Estimates for ideal, clean interfaces

crystal; theory; remark; work of separation [J/m²]
film of orthorhombic ZrPtGe (001) on monoclinic GdTaO₄ (010); estimated r2SCAN+rVV10; this method failed a lab check: work of separation; 1.2
film of rhombohedral ZnPtF₆ (011̄2) on tetragonal CuInSe₂ (101); estimated r2SCAN+rVV10; -; 0.6
Au (111) coating on NiSi (210) (MnP structure); estimated r2SCAN+rVV10; this method has passed no lab check, and failed one on pairs that react; 2.5
Im-3m Li(110) on Pm-3m Sr3SnO(100); estimated r2SCAN+rVV10; -; 1.2